Estimates, from a fitted model

Columns: ML-estimated lattice constant c [angstroms]; ML-estimated shear modulus μ [GPa]; ML-estimated formation enthalpy [eV/at.]; ML-estimated melting point [K]; ML-estimated Young's modulus [gigapascals]
Br3 O6 Pr3 W1 [P63/m, No. 176] 5.46 42 -2.97 1651 108
Al3Nb0.8Sc0.2 [I4/mmm, No. 139] 12.60 90 -0.41 1815 222
B1 P3 Zr5 [P63/mcm, No. 193] 5.62 100 -1.34 2515 249
Gd4 Ge3 Mo6 O6 [R-3, No. 148] 9.72 77 -1.78 1921 193
Gd1 Na1 O6 Ti2 [R3c, No. 161] 14.02 90 -3.29 1868 217
Cr3Sn1.82Al0.18S2 [R-3m] 20.21 36 -0.48 1182 91
Cs1 Li1 S1 [P4/nmm, No. 129] 7.60 14 -1.42 1086 35.4
LaCl3O12 [P63/m] 6.42 14 -0.72 531 36.4
Ba1 N1 O1 Ru1 [P4/nmm, No. 129] 9.74 46 -1.25 1597 120
Gd1 Si3 Sr1 [I4mm, No. 107] 9.99 42 -0.63 1586 101
Zr3Si2Pd4 [P-62m] 4.109 72 -0.95 1880 195
Cd1 K2 Si1 Te4 [I-42m, No. 121] 7.59 10 -0.72 1020 25.7
Cu3 S2 Sc2 [R-3m, No. 166] 18.57 49 -1.07 1469 130
LiLu0.188La0.012Al0.3Fe0.5O2 [R-3m, No. 166] 14.93 77 -2.51 1504 194
Ca1 Mn1 Nd2 O5 [P-4b2, No. 117] 7.80 63 -3.25 2024 156
Ag1 Nd1 P2 Sr1 [P-3m1, No. 164] 8.23 38 -1.16 1591 96
GdNbRuO6 [P42nm] 6.85 64 -2.62 1799 166
CuAu2Te3I [I-4] 9.43 14 -0.10 793 36.2
Co2 Se4 Ti1 [P42/mbc, No. 135] 7.25 34 -0.72 1245 88
Cl3 P1 Pr4 S3 [P63mc, No. 186] 7.10 28 -2.37 1517 72
Cs1 F8 N2 O8 Rh1 [I-42m, No. 121] 9.84 6.6 -0.85 352 17.2
B1 Ba1 Pt4 [P6/mmm, No. 191] 5.29 61 -0.60 1889 159
Ir1 S1 [P63/mmc, No. 194] 5.45 68 -0.31 1673 176
Pd1 Sb2 Zr6 [P-62m, No. 189] 3.600 59 -0.75 2059 157